Formula; Space group; Case; Theory; Remark; Result
BaTiAs2; I-4, tetragonal; -; ML-r2SCAN meta-GGA; -; shear modulus 19.1 GPa
amorphous As22Ge9Si8S61; -; -; an ML model of a learned potential; -; density 2.52 g/cm³
Ga12Al3BP16; I-43m, cubic; substitutional silicon impurity at the boron site (SiB); ML-HSE06 hybrid DFT; further charges may be stable; transition level above valence band (+1/0) 2.24 eV
In5AlO4; P-3m1; -; ML-HSE06 hybrid DFT; -; estimated band gap 0.00 eV
Tl2CaNb6Cl18; R-3, rhombohedral; -; ML-r2SCAN+rVV10; -; energy of formation -1.71 eV/atom
Ni3ZnAlGe5; Immm, orthorhombic; (102)-oriented surface; ML-r2SCAN meta-GGA; -; work function 4.54 eV
Fm-3m CoO(100) grown on P42/nmc ZrO2(001), coincidence cell 2; -; -; ML-r2SCAN+rVV10 with HSE06 band edges; -; valence offset (film less substrate) 2.95 eV
monolayer WSe2 on CoSi2(110); -; -; ML-r2SCAN+rVV10; -; unrelaxed work of separation 0.51 J/m²